Machine-learning estimates, not calculations

We ran estimated HSE06 on a pair made of interstitial hydrogen and interstitial potassium (H_i–K_i) in alpha-quartz SiO2 [#154] (remark: shallow levels aren't counted) and found that its (0/2-) charge transition level above the VBM is 7.69 eV.

When a pair made of phosphorus incorporated on the nitrogen sublattice and interstitial carbon (P_N–C_i) in wurtzite AlN is calculated with ML-estimated HSE06 (remark: shallow levels aren't counted), the (+/0) charge transition level above the VBM is 2.56 eV.

When Ag on Al's site next to C on Al's site in alpha-Al2O3 [R-3c] is calculated with estimated HSE06 (remark: shallow levels aren't counted), the (-/2-) charge transition level above the VBM is 5.63 eV.

When a pair made of iodine incorporated on the nitrogen sublattice and tin incorporated on the silicon sublattice (I_N–Sn_Si) in β-Si3N4 [#176] is calculated with surrogate HSE06 (remark: shallow levels aren't counted), the (0/2-) charge transition level above the VBM is 4.7 eV.

We ran surrogate HSE06 on a pair made of selenium incorporated on the oxygen sublattice and interstitial hydrogen (Se_O–H_i) in bixbyite Sc2O3 (remark: shallow levels aren't counted) and found that its (+/-) charge transition level above the VBM is 3.84 eV.

We ran surrogate HSE06 on a pair made of germanium incorporated on the indium sublattice and interstitial nickel (Ge_In–Ni_i) in cubic InP [#216] (remark: shallow levels aren't counted) and found that its (2+/+) charge transition level above the VBM is 0 eV.

We ran estimated HSE06 on interstitial Co next to interstitial vanadium (V, which isn't a vacancy) in wurtzite GaN [P63mc] (remark: shallow levels aren't counted) and found that its (+/0) charge transition level above the VBM is 2.98 eV.

We ran surrogate HSE06 on a pair made of a vacant gallium site and interstitial oxygen (Vac_Ga–O_i) in beta-Ga2O3 (remark: shallow levels aren't counted) and found that its (+/0) charge transition level above the VBM is 1.58 eV.

When Mo on Sn's site next to P on O's site in rutile SnO2 [P42/mnm] is calculated with estimated HSE06 (remark: shallow levels aren't counted), the (5+/3+) charge transition level above the VBM is 0.89 eV.

We ran ML-predicted HSE06 on a pair made of silver incorporated on the yttrium sublattice and barium incorporated on the yttrium sublattice (Ag_Y–Ba_Y) in C-type Y2O3 (remark: shallow levels aren't counted) and found that its (-/2-) charge transition level above the VBM is 1.8 eV.

We ran ML-HSE06 on a pair made of barium incorporated on the indium sublattice and interstitial oxygen (Ba_In–O_i) in c-In2O3 (remark: shallow levels aren't counted) and found that its (0/-) charge transition level above the VBM is 1.58 eV.

We ran ML-estimated HSE06 on C on Zr's site next to F on O's site in ZrSiO4 [I41/amd] (remark: shallow levels aren't counted) and found that its (2+/+) charge transition level above the VBM is 0.38 eV.

We ran surrogate HSE06 on a pair made of copper incorporated on the hafnium sublattice and titanium incorporated on the hafnium sublattice (Cu_Hf–Ti_Hf) in m-HfO2 (remark: shallow levels aren't counted) and found that its (-/2-) charge transition level above the VBM is 1.98 eV.

When a pair made of calcium incorporated on the molybdenum sublattice and a vacant sulfur site (Ca_Mo–Vac_S) in 2H-MoS2 [#194] is calculated with estimated HSE06 (remark: shallow levels aren't counted), the (-/2-) charge transition level above the VBM is 0.92 eV.

We ran ML-predicted HSE06 on a pair made of scandium incorporated on the carbon sublattice and tin incorporated on the silicon sublattice (Sc_C–Sn_Si) in 4H-SiC (remark: shallow levels aren't counted) and found that its (+/0) charge transition level above the VBM is 1.3 eV.

When a pair made of molybdenum incorporated on the zirconium sublattice and oxygen on the zirconium site (Mo_Zr–O_Zr) in monoclinic ZrO2 is calculated with ML-HSE06 (remark: shallow levels aren't counted), the (4-/5-) charge transition level above the VBM is 5.02 eV.

We ran ML-HSE06 on a pair made of a substitutional boron dopant and a substitutional palladium dopant (B_Si–Pd_Si) in c-Si (remark: shallow levels aren't counted) and found that its (0/-) charge transition level above the VBM is 0.7 eV.

When As on B's site next to interstitial Li in BN [F-43m] is calculated with ML-estimated HSE06 (remark: shallow levels aren't counted), the (3+/+) charge transition level above the VBM is 2.55 eV.

We ran ML-predicted HSE06 on a pair made of phosphorus incorporated on the silicon sublattice and tungsten incorporated on the silicon sublattice (P_Si–W_Si) in hafnon (HfSiO4) (remark: shallow levels aren't counted) and found that its (3-/5-) charge transition level above the VBM is 6.88 eV.

We ran ML-predicted HSE06 on a pair made of carbon incorporated on the oxygen sublattice and sulfur incorporated on the oxygen sublattice (C_O–S_O) in rutile GeO2 (remark: shallow levels aren't counted) and found that its (6+/4+) charge transition level above the VBM is 0.74 eV.

When a pair made of phosphorus incorporated on the titanium sublattice and interstitial nitrogen (P_Ti–N_i) in anatase (TiO2) is calculated with estimated HSE06 (remark: shallow levels aren't counted), the (6+/4+) charge transition level above the VBM is 1.42 eV.

We ran ML-estimated HSE06 on a pair made of sulfur incorporated on the oxygen sublattice and yttrium incorporated on the lanthanum sublattice (S_O–Y_La) in hexagonal La2O3 [#164] (remark: shallow levels aren't counted) and found that its (4+/2+) charge transition level above the VBM is 1.52 eV.

When a pair made of a substitutional aluminum dopant and a substitutional rhenium dopant (Al_Ge–Re_Ge) in α-Ge is calculated with ML-predicted HSE06 (remark: shallow levels aren't counted), the (+/0) charge transition level above the VBM is 0.47 eV.